These calculated values have been blurred a little, so none is exact

bixbyite Sc2O3, scandium-vacancy-assisted migration of scandium-site zirconium, 2- charge state | approximate DFT-r2SCAN | migration barrier for 3D diffusion: 3.12 eV